ScSiZnAl in Pmmm, No. 47; ML-DFT (r2SCAN); resistivity times mean free path along worst axis 12.2 ×10⁻¹⁶ Ω m²
Ni$_2$OSn$_4$ in R$\bar{3}$m, No. 166; ML-DFT (r2SCAN); resistivity times mean free path along worst axis 27.7 ×10⁻¹⁶ Ω m²
Ba$_4$PdPt in C2/c, No. 15; ML-r²SCAN+rVV10; resistivity times mean free path along worst axis 56 ×10⁻¹⁶ Ω m²
TaMn$_4$Ni$_{15}$ in P4/mmm, No. 123; ML-DFT (r2SCAN); resistivity times mean free path along worst axis 35.0 ×10⁻¹⁶ Ω m²
ScNiRh$_2$ in Pmmm, No. 47; ML-DFT (r2SCAN); resistivity times mean free path along worst axis 12.0 ×10⁻¹⁶ Ω m²
Mg$_2$Sc$_3$Ga$_2$Pt in P6$_3$/mmc, No. 194; ML-DFT (r2SCAN); resistivity times mean free path along worst axis 34.5 ×10⁻¹⁶ Ω m²
WMo$_3$N$_6$ in C2/m, No. 12; ML-DFT (r2SCAN); resistivity times mean free path along worst axis 123 ×10⁻¹⁶ Ω m²
Ca$_2$LaZn$_9$ in R$\bar{3}$m, No. 166; ML-DFT (r2SCAN); resistivity times mean free path along worst axis 17.4 ×10⁻¹⁶ Ω m²
Ni$_3$Cu$_4$Al$_2$ in C2/m, No. 12; ML-DFT (r2SCAN); resistivity times mean free path along worst axis 12.0 ×10⁻¹⁶ Ω m²
Ta$_4$Nb$_2$V$_3$ in P$\bar{3}$m1, No. 164; ML-DFT (r2SCAN); resistivity times mean free path along worst axis 15.9 ×10⁻¹⁶ Ω m²
La$_3$Ca$_2$ in P$\bar{3}$m1, No. 164; ML-DFT (r2SCAN); resistivity times mean free path along worst axis 40.5 ×10⁻¹⁶ Ω m²
Nb5Ga2Al in I4/mcm; ML-DFT (r2SCAN); resistivity times mean free path along worst axis 23.5 ×10⁻¹⁶ Ω m²
YRhAu2 in Immm; ML-DFT (r2SCAN); resistivity times mean free path along worst axis 34.6 ×10⁻¹⁶ Ω m²
PtRuSr4Ge2 in P-6m2; ML-DFT (r2SCAN); resistivity times mean free path along worst axis 106 ×10⁻¹⁶ Ω m²
YScNi$_2$Ga$_4$ in Amm2, No. 38; ML-DFT (r2SCAN); resistivity times mean free path along worst axis 24.9 ×10⁻¹⁶ Ω m²
Y2Zr2Nb3Al3Ga2 in P6/mmm; ML-DFT (r2SCAN); resistivity times mean free path along worst axis 25.6 ×10⁻¹⁶ Ω m²